ML-DFT-r2SCAN predicts that trigonal Co6Sc16Se2Si3Te6 (P3m1) has a largest principal plasma frequency of 1.4 eV.
ML-DFT-r2SCAN predicts that tetragonal B2Co5Sc2W (P4/mbm) has a largest principal plasma frequency of 3.2 eV.
ML-DFT-r2SCAN gives Sc5Ga2Sb (I4/mcm) a largest principal plasma frequency of 1.9 eV.
ML-DFT-r2SCAN gives Ti5Cu4Sr (P4/mmm) a largest principal plasma frequency of 3.9 eV.
ML-DFT-r2SCAN gives tetragonal CuDyNiSi2 (I-4m2) a largest principal plasma frequency of 6.3 eV.
ML-DFT-r2SCAN gives orthorhombic CeGeRh (Pnma) a largest principal plasma frequency of 1.9 eV.
ML-DFT-r2SCAN predicts that orthorhombic Ba12Co4Ir7Sc3 (Pmmn) has a largest principal plasma frequency of 1.5 eV.
ML-DFT-r2SCAN predicts that monoclinic Al9Co3La2 (C2/c) has a largest principal plasma frequency of 2.8 eV.